Estimates for ideal, clean interfaces

formula & method & work of separation (WoS) [J m⁻²] \\
\hline
I-42d CuInS2(110) on Pm-3m Rb3AuO(110) & surrogate r2SCAN+rVV10 & 0.92 \\